Estimates for ideal, clean interfaces

Within estimated r2SCAN+rVV10, Pnma PtGe(001) on P4/mcc TaTe4(110) is found to have a work of separation (WoS) of 1.01 J m-2. Pnnm PtGe2(101) on P63mc CdS(10-10) was studied in estimated r2SCAN+rVV10 (remark: this method failed a lab check: work of separation), where its work of separation (WoS) equals 0.92 J m-2. Ir(100) on a NaF(100) substrate was studied in estimated r2SCAN+rVV10 (remark: this method failed a lab check: work of separation), where its work of separation (WoS) equals 0.41 J m-2. Sn(100) on a Cu6Sn5(110) substrate was studied in estimated r2SCAN+rVV10, where its work of separation (WoS) equals 1.37 J m-2. LaRh2(110) on a TiGa3(001) substrate was studied in estimated r2SCAN+rVV10, where its work of separation (WoS) equals 3.38 J m-2. NiMnSb(100) on a BaSe(100) substrate was studied in estimated r2SCAN+rVV10 (remark: this method failed a lab check: work of separation), where its work of separation (WoS) equals 1.04 J m-2. Within estimated r2SCAN+rVV10, TiTe2(0001) on a NiSb2(010) substrate is found to have a work of separation (WoS) of 0.39 J m-2. Within estimated r2SCAN+rVV10, MoO3(100) on a KH(110) substrate is found to have a work of separation (WoS) of 0.82 J m-2. Within estimated r2SCAN+rVV10, fcc Co(100) on a ZnGa2Se4(001) substrate (remark: this method failed a lab check: work of separation) is found to have a work of separation (WoS) of 2.08 J m-2. Within estimated r2SCAN+rVV10, P63/mcm Y5Ge3(0001) on P63/mmc Li3P(10-10) (remark: this method failed a lab check: work of separation) is found to have a work of separation (WoS) of 1.52 J m-2. Os(0001) on a SiO2(110) (rutile structure) substrate was studied in estimated r2SCAN+rVV10 (remark: this method failed a lab check: a work of adhesion's change between two substrates), where its interfacial cleavage energy equals 1.05 J m-2. Within estimated r2SCAN+rVV10, Zr(10-10) on a Sr3As4(010) substrate (remark: this method failed a lab check: work of separation) is found to have a work of separation (WoS) of 2.37 J m-2. Within estimated r2SCAN+rVV10, TiS2(0001) on a SnSe2(0001) substrate is found to have a work of separation (WoS) of 0.28 J m-2. Within estimated r2SCAN+rVV10, Bi(01-12) on an YCu5(11-21) substrate is found to have a work of separation (WoS) of 2 J m-2. C2/m CoGe(100) on P6/mmm ThNi2(0001) was studied in estimated r2SCAN+rVV10, where its work of separation (WoS) equals 4 J m-2. ScAl3(100) on a ZrH2(101) substrate was studied in estimated r2SCAN+rVV10, where its work of separation (WoS) equals 2.29 J m-2. Sn(110) on a Ca2PI(0001) substrate was studied in estimated r2SCAN+rVV10 (remark: this method failed a lab check: work of separation), where its work of separation (WoS) equals 0.4 J m-2. P-3m1 CaI2(0001) on Pnma InSbS3(001) was studied in estimated r2SCAN+rVV10, where its work of separation (WoS) equals 0.16 J m-2. Ca3SnO(100) on an AuI(001) substrate was studied in estimated r2SCAN+rVV10, where its work of separation (WoS) equals 0.95 J m-2. Within estimated r2SCAN+rVV10, SmSF(001) on a tetragonal HfO2(001) substrate is found to have a work of separation (WoS) of 0.95 J m-2. Within estimated r2SCAN+rVV10, I-43m Pd16S7(110) on Pm-3m ErMg(110) is found to have a work of separation (WoS) of 3.71 J m-2. Au(110) on a CuCrO2(1-102) substrate was studied in estimated r2SCAN+rVV10 (remark: this method failed a lab check: work of separation), where its work of separation (WoS) equals 1.31 J m-2. Ta4AlC3(0001) on a KCuO2(110) substrate was studied in estimated r2SCAN+rVV10 (remark: this method failed a lab check: work of separation), where its work of separation (WoS) equals 2.46 J m-2. SnO2(100) on a RuSi(110) substrate was studied in estimated r2SCAN+rVV10, where its work of separation (WoS) equals 2.54 J m-2.